Machine-learning estimates, not calculations

orthorhombic HfO2 (Pca2_1), migration of the I(O)–V(O) pair, polar orthorhombic, q=+3
functional: estimated r2SCAN
migration barrier: 2.18 eV

BeO (P63mc), S migration by the vacancy mechanism, wurtzite, on O's site, paired with a vacancy of O, charge -2
functional: estimated r2SCAN
migration barrier: 5.75 eV

cubic Ge (Fd-3m), migration of the I(Ge)–V(Ge) pair, diamond-cubic, q=+1
functional: surrogate HSE06
migration barrier: 1.5 eV

cubic ZnSe (F-43m), migration of the yttrium interstitial, zinc-blende, q=+1
functional: surrogate r2SCAN
migration barrier: 1.21 eV

cubic SiC (F-43m), migration of the molybdenum interstitial, 3C, q=+4
functional: ML-estimated HSE06
migration barrier: 3.16 eV

rhombohedral Al2O3 (R-3c), migration of the Sr(Al)–V(Al) pair, corundum, q=-4
functional: ML-HSE06
migration barrier: 2.65 eV

cubic C (Fd-3m), migration of the selenium interstitial, diamond-cubic, q=0
functional: ML-r2SCAN
migration barrier: 4.9 eV

SiO2 (P3221), Ge migration by the interstitial mechanism, α-quartz, charge -2
functional: estimated r2SCAN
migration barrier: 0.95 eV

cubic Cu2O (Pn-3m), migration of the molybdenum interstitial, cuprite, q=+2
functional: ML-predicted r2SCAN
migration barrier: 0.83 eV

rhombohedral YOF (R-3m), migration of the Ca(Y)–V(Y) pair, rhombohedral, q=-4
functional: ML-predicted r2SCAN
migration barrier: 2.86 eV

tetragonal ZrO2 (P4_2/nmc), migration of the Mg(Zr)–V(Zr) pair, tetragonal, q=-6
functional: estimated HSE06
migration barrier: 2.48 eV

monoclinic HfZrO4 (Pc), migration of the gold interstitial, ordered ferroelectric, q=+2
functional: estimated HSE06
migration barrier: 1.74 eV

hexagonal Si3N4 (P6_3/m), migration of the tellurium interstitial, β-phase, q=0
functional: ML-predicted HSE06
migration barrier: 0.24 eV

AlN (P63mc), Hf migration by the interstitial mechanism, wurtzite, charge +4
functional: ML-HSE06
migration barrier: 1.87 eV

cubic Y2O3 (Ia-3), migration of the phosphorus interstitial, bixbyite, q=+1
functional: estimated HSE06
migration barrier: 1.65 eV

AlAs (F-43m), P migration by the interstitial mechanism, zinc-blende, charge 0
functional: surrogate r2SCAN
migration barrier: 1.04 eV

TiO2 (P42/mnm), Se migration by the interstitial mechanism, rutile, charge +6
functional: ML-estimated r2SCAN
migration barrier: 1.16 eV

hexagonal ZnO (P6_3mc), migration of the nickel interstitial, wurtzite, q=+1
functional: estimated r2SCAN
migration barrier: 0.43 eV